compound; symmetry; case; method; remark; result
Pb₃Te₂Br₂(100) slab; Cc, #9; -; ML-r²SCAN+rVV10; -; E_surf 0.27 J m⁻²
Hg₃Se₂Br₂; C2/m, #12; -; ML-r²SCAN+rVV10; -; electron band mass 0.28 m_0
Ag₆O(CrO₄)₂; Fm3̄m, #225; -; ML-r2SCAN meta-GGA; -; r2SCAN electronic dielectric constant 6.65
BaLaSc₂GaF₁₄; R3m, #160; -; ML-r2SCAN meta-GGA; -; E_form -3.89 eV atom⁻¹
TlGa₂₅SbAs₂₅(0001) slab; R3, #146; -; ML-r2SCAN meta-GGA; -; ionization energy 4.99 eV
Ta; Fm3̄m, #225; single indium impurity atom; ML-r2SCAN meta-GGA; -; solution energy relative to the elemental solute 0.09 eV
Rh; -; single lithium impurity atom; ML-r2SCAN meta-GGA; -; solution energy relative to the elemental solute -0.19 eV
Sc₃ZrN₄(103) slab; I4/mmm, #139; -; ML-RPBE; -; E_ads of OH (RPBE) -0.96 eV
hexagonal CdSe(101̄0)/PbTe(100) heterojunction, coincidence cell 2; -; -; ML-r²SCAN+rVV10 with HSE06 band edges; -; ΔE_v (CdSe relative to PbTe) -0.91 eV
GaAl₃N₄; P4̄3m, #215; nickel-on-gallium substitution; ML-HSE06 hybrid DFT; further charges may be stable; (−/0) level relative to the valence band maximum 2.29 eV
Er5Si3 on Si(111); -; -; ML-r2SCAN meta-GGA; -; interfacial energy γ 0.58 J m⁻²
amorphous Hf83Si12Al5 oxide; -; -; ML-r²SCAN+rVV10; a learned potential made the glass; modulus of elasticity in tension 140 GPa
amorphous Nb69Y17La14 oxide; -; -; ML-r²SCAN+rVV10; a learned potential made the glass; mass density 4.95 g/cm3
BaPdBi; P-6m2; -; ML-DFT (PBEsol); -; bulk modulus B_0 50.2 GPa
GaGeS; R3̄m, #166; -; ML-r²SCAN+D4; -; shear elastic modulus 24.8 GPa
BaSeF₆; P1, #1; -; ML-r²SCAN0; -; static relative permittivity 8.6